compound  symmetry  method  result
Sr2FePdO6  P2_1/c  ML-r²SCAN+U  ωp,max 1.66 eV
LaMg3Si8Ir4Pt2  Fmmm  ML-r2SCAN meta-GGA  reflectance at 633 nm 45.6 %